# Output of a DFT surrogate for materials that may not exist

Within ML-HSE06 + SOC, the Al0.9375Ga0.0625As0.875Sb0.125–InAs0.1875P0.8125 heterointerface on a (001) In0.625Al0.375As substrate (remark: this method failed a lab check) is found to have a CBO (second layer − the first layer) of -0.5 eV.

Within ML-r2SCAN+rVV10, the TaS2–MoS2 monolayer interface is found to have a work of separation without relaxation of 0.3 J/m².

Within ML-r2SCAN, amorphous SiO2/HfO2 with an oxide layer of 50% Ac and 50% Sr (remark: a learned potential made the glass; this method failed a lab check; the HfO2 is largely crystalline) is found to have a Vth change of -0.92 V.

the In0.8125Ga0.1875As–AlAs0.5Sb0.5 heterointerface on a (001) AlSb substrate was studied in ML-HSE06 + SOC (remark: this method failed a lab check), where its CBO (second layer − the first layer) equals 1.1 eV.